Estimated by a model fitted to DFT

| Compound | Method | Remark | Ideal work of separation (W_sep) [J/m²] |
|---|---|---|---|
| film of TaNi2 (001) (I4/mmm) on TmTl (110) (Pm-3m) | estimated r2SCAN+rVV10 | - | 3.29 |
| film of Y2C (10-14) (R-3m) on TaAs (001) (I41md) | estimated r2SCAN+rVV10 | - | 2.65 |
| film of WC (10-10) (P-6m2) on RbDyS2 (0001) (R-3m) | estimated r2SCAN+rVV10 | this method failed a lab check: work of separation | 0.39 |
| film of HfC (100) (Fm-3m) on MgSc2S4 (100) (Fd-3m) | estimated r2SCAN+rVV10 | this method failed a lab check: work of separation | 0.85 |
| film of Si3Ge (110) (P-4m2) [diamond structure (100)] on CaZrO3 (001) (Pnma) | estimated r2SCAN+rVV10 | - | 1.23 |
| film of MoC (10-10) (P-6m2) on CuI (11-20) (P63mc) | estimated r2SCAN+rVV10 | this method failed a lab check: work of separation | 1.23 |
| Ama2 Sr2SnS4(010) on F-43m BeSe(110) | estimated r2SCAN+rVV10 | - | 0.52 |
| film of FePt (101) (P4/mmm) on MoSi2 (110) (I4/mmm) | estimated r2SCAN+rVV10 | - | 3.92 |